Rough figures, taken from calculations and perturbed at random

approximate HSE06 gives V<sub>N</sub>-mediated F<sub>N</sub> diffusion in hexagonal boron nitride (No. 194) (+3 charge state) (remark: r2SCAN's barrier changed by -0.39 eV from the smaller supercell to the larger, so it may not be converged in the cell's size; The guest and the vacancy have formal charges of one sign, so they may repel, and be kept together only by the definition; At the highest saddle the closed shell isn't the lowest electronic state) a migration barrier for 3D diffusion of 4.5 eV.

approximate r2SCAN predicts that Ni diffusing interstitially in orthorhombic disilicon dinitride oxide (No. 36) (+1 charge state, unpaired electrons: 1) has a migration energy (E<sub>m</sub>) parallel to [0 0 1] of 0.23 eV.

approximate HSE06 gives Mg diffusing interstitially in diamond-cubic carbon (No. 227) (+2 charge state) a migration barrier for 3D diffusion of 1.62 eV.